ML estimates for possibly hypothetical materials

RaNi2V2O8 [I41/acd] by ML-r2SCAN+U => min(E_non-FM) − E_FM -7 meV per magnetic atom
tetragonal Mn4Mg7O15 [P-4n2, no. 118] by ML-r2SCAN+U+rVV10 => min(E_non-FM) − E_FM -4 meV per magnetic atom